Properties predicted by machine learning for materials that may not exist.

With ML-r2SCAN, we obtain for the (010) facet of VLi2CsS4 (Ama2) an ionisation energy of 5.12 eV.